Estimates, from a fitted model

props['Tl5TaO5']['ML-estimated Debye temperature θ_D'] = '142 K'